interface of Ge0.46875Si0.53125 with Hg0.25Zn0.75S0.5Te0.5, strained to Ge (110) / ML-HSE06 with spin–orbit coupling (remark: this method failed a lab check) / hole barrier from the first layer into the second: 0.41 eV